Mn3Fe4Pt3O16 (space group C2/m)
functional: ML-r²SCAN+U
d(log moment)/d(log volume): 0.3

NiGdSi2 (space group P4_2/mnm)
functional: ML-r2SCAN meta-GGA
d(log moment)/d(log volume): 0.1

IrV3W2 (space group R-3m)
functional: ML-r2SCAN meta-GGA
d(log moment)/d(log volume): 9.0

FeTeS3F (space group P2_1/c)
functional: ML-r²SCAN+U
d(log moment)/d(log volume): 0.1

CoLu2Si2 (space group C2/m)
functional: ML-r2SCAN meta-GGA
d(log moment)/d(log volume): 2.3

V4CrPtO12 (space group P1)
functional: ML-r²SCAN+U
d(log moment)/d(log volume): 0.1

CuCo2Sr2 (space group Immm)
functional: ML-r2SCAN meta-GGA
d(log moment)/d(log volume): 0.6

V2Ga4P3 (space group P-62m)
functional: ML-r2SCAN meta-GGA
d(log moment)/d(log volume): 4.8